CsTbHgTe3 [Cmcm] by ML-r2SCAN+rVV10 => average electron effective mass 0.3 m_0
Ca2Zr7O16 [C2/c] by ML-HSE06 hybrid DFT => estimated bandgap 5.5 eV
orthorhombic Lu7O12Sc [Pmm2, no. 25] by ML-r2SCAN meta-GGA => average linear thermal expansivity at T = 300 K 6 ppm/K
monoclinic Hf2Ni4Pd3 [C2/m, no. 12], (001) facet by ML-r2SCAN meta-GGA => r²SCAN ΔE_ads(H) -0.8 eV
LaInO3(100) [Pnma] with a WSe2(0001) [P6_3/mmc] overlayer by ML-r2SCAN+rVV10 with HSE06 band edges => valence band offset (WSe2 relative to LaInO3) 1.6 eV
junction between In0.625Ga0.375As0.6875P0.3125 and AlSb, strained to In0.0625Al0.9375As (001) by ML-HSE06 + SOC (remark: this method failed a lab check) => conduction band offset (AlSb relative to In0.625Ga0.375As0.6875P0.3125) 0.4 eV
Si(110)/Ti2N interface by ML-r2SCAN with HSE06 band edges (remark: this method failed a lab check) => electron injection barrier 0.4 eV
Ti-terminated Ti2SnC(0001)–CoAl(110) interface by ML-r2SCAN+rVV10 (remark: this method failed a lab check) => interfacial cleavage energy 4.6 J/m²